Surrogate-model predictions

β-W(110) grown on hexagonal PdTe(10-10) | ML-r2SCAN+rVV10 | interface separation energy 2.92 J/m^2
P6/mmm LaCu2(0001) on Cmce Ga(100) | ML-r2SCAN+rVV10 | interface separation energy 2.51 J/m^2
rhombohedral Ca2PI(10-14) grown on tetragonal Cu2WS4(001) | ML-r2SCAN+rVV10 | interface separation energy 0.32 J/m^2
Pm-3n Nb3Ge(100) on P6/mmm YSi2(10-11) | ML-r2SCAN+rVV10 | interface separation energy 3.03 J/m^2
Pm-3m FeRh(100) on Fd-3m HfMo2(100) | ML-r2SCAN+rVV10 | interface separation energy 4.42 J/m^2
tetragonal Bi2O2Te(101) grown on triclinic Bi4O7(100) | ML-r2SCAN+rVV10 | interface separation energy 0.98 J/m^2
orthorhombic Pd7Se4(010) grown on hexagonal Nb5N6(10-12) | ML-r2SCAN+rVV10 | interface separation energy 2.19 J/m^2
orthorhombic Cu3Sn(001) grown on fcc Rh(111) | ML-r2SCAN+rVV10 | interface separation energy 3.27 J/m^2
CsCl-type YbPd(111) grown on rhombohedral Bi2Se3(0001) | ML-r2SCAN+rVV10 (remark: this method failed a lab check: work of separation) | interface separation energy 1.42 J/m^2
orthorhombic KO(110) grown on cubic CdTe(100) | ML-r2SCAN+rVV10 | interface separation energy 0.62 J/m^2
Pnma CaSnO3(010) on Pmc21 AlInN2(100) [wurtzite (11-20)] | ML-r2SCAN+rVV10 | interface separation energy 3.25 J/m^2
cubic Bi2Sn2O7(110) grown on ferroelectric orthorhombic ZrO2(110) | ML-r2SCAN+rVV10 | interface separation energy 1.65 J/m^2
Cmcm YSi(010) on F-43m BeTe(110) | ML-r2SCAN+rVV10 (remark: this method failed a lab check: work of separation) | interface separation energy 0.87 J/m^2
Cmcm BaPd(010) on P63/mmc Dy(10-10) | ML-r2SCAN+rVV10 | interface separation energy 1.23 J/m^2
baddeleyite-structured ZrO2(−111) with a TiAl(101) overlayer | ML-r2SCAN+rVV10 (remark: this method failed a lab check: a work of adhesion's change between two substrates) | work of interfacial separation per unit area 1.62 J/m^2
rutile-structured SiO2(110) with a Rh(111) overlayer | ML-r2SCAN+rVV10 (remark: this method failed a lab check: a work of adhesion's change between two substrates) | work of interfacial separation per unit area 0.95 J/m^2
Ti-terminated CaTiO3(010) with a Nb(110) overlayer | ML-r2SCAN+rVV10 (remark: this method failed a lab check: a work of adhesion's change between two substrates) | work of interfacial separation per unit area 2.52 J/m^2
tetragonal Y2BiO2(103) grown on orthorhombic ZrGe2(021) | ML-r2SCAN+rVV10 | interface separation energy 1.55 J/m^2
cubic HfRu(100) grown on tetragonal ScVO4(101) | ML-r2SCAN+rVV10 (remark: this method failed a lab check: work of separation) | interface separation energy 3.36 J/m^2
hexagonal MoS2(0001) grown on rhombohedral CuGaO2(01-12) | ML-r2SCAN+rVV10 | interface separation energy 0.43 J/m^2
Fd-3m MgSc2S4(110) on Cc Cu2GeS3(010) | ML-r2SCAN+rVV10 | interface separation energy 0.73 J/m^2
Fd-3m LaPt2(111) on Pm-3m PrCd(111) | ML-r2SCAN+rVV10 | interface separation energy 3.02 J/m^2
Pm-3m HoHg(110) on P-6m2 TaN(11-20) | ML-r2SCAN+rVV10 | interface separation energy 3.43 J/m^2
cubic LuRh2(111) grown on orthorhombic TcP3(100) | ML-r2SCAN+rVV10 (remark: this method failed a lab check: work of separation) | interface separation energy 3.52 J/m^2
cubic Rb3AuO(110) grown on hexagonal NaO(10-10) | ML-r2SCAN+rVV10 | interface separation energy 0.75 J/m^2
rhombohedral MgCN2(01-12) grown on monoclinic BiVO4(11-1) | ML-r2SCAN+rVV10 | interface separation energy 0.49 J/m^2
F-43m Li2AgSb(100) on Fm-3m NaBr(100) | ML-r2SCAN+rVV10 | interface separation energy 0.37 J/m^2
cubic YbHg(110) grown on orthorhombic TlF(100) | ML-r2SCAN+rVV10 (remark: this method failed a lab check: work of separation) | interface separation energy 0.8 J/m^2
hexagonal HfB2(10-11) grown on cubic CdTe(100) | ML-r2SCAN+rVV10 (remark: this method failed a lab check: work of separation) | interface separation energy 1.71 J/m^2
rhombohedral Sr3P2O8(0001) grown on α-Mg3Sb2(10-11) | ML-r2SCAN+rVV10 | interface separation energy 0.7 J/m^2
P63/mmc Dy(0001) on P63mc GaN(0001)A | ML-r2SCAN+rVV10 (remark: this method failed a lab check: work of separation) | interface separation energy 4 J/m^2
orthorhombic SrRuO3(100) grown on CsCl-type PrHg(110) | ML-r2SCAN+rVV10 | interface separation energy 3.38 J/m^2